Estimates, from a fitted model

# ML-estimated band gap [eV]; ML-estimated Debye temperature [kelvins]; ML-estimated average atomic volume [Å³]; ML-estimated bulk modulus [GPa]
Na3TeH2ClO9 | 4.71 330 12.4 33.4
Nd1.9Pr0.1SO2 | 4.25 371 18.4 111
In2Ag2Bi2S3F8 | 2.17 227 16.6 48.4
NaCd9P7Hg | 0.83 219 23 61
KP2Te6Bi | 0.73 138 33 20.6
SrBe2As2 | 1.36 393 18.9 69
Eu0.9Nd0.1HCl (P4/nmm) | 2.07 257 19.4 40.8
Cu0.8281Ag0.0529Ga5.544Se7.575 | 1.88 244 24 46.6
B12SnO20 | 5.32 601 10.2 60
Ca0.2Ba1.8IrO4 | 0.23 324 15.4 128
K0.4Rb1.6SnCl6 | 4.27 153 29 11.8
KSmSnSe4 | 1.88 165 31 22.9
SrNdAgO3 | 3.24 305 16.9 92
In0.9Ga0.1As0.3Sb0.7 | 0.22 219 32 52
Zn0.4Mn0.6Ga2S4 | 3.18 301 21 55
RePCl4 (I4) | 2.80 150 26 14.8